A fitted model's guesses for materials that may not exist.

ML-r2SCAN+rVV10 run on tetragonal VSiS [P4/nmm, #129] finished: interband ε2 (1 eV) = 13.8
ML-r2SCAN run on cubic Rb4AgCd3Br12 [Im-3m, #229] finished: interband ε2 (1 eV) = 1.79
ML-r2SCAN run on tetragonal SrRh4Ga2 [P42/mnm, #136] finished: interband ε2 (1 eV) = 40.6
ML-r2SCAN run on tetragonal SrPt3Ga4 [P4/mmm, #123] finished: interband ε2 (1 eV) = 36.2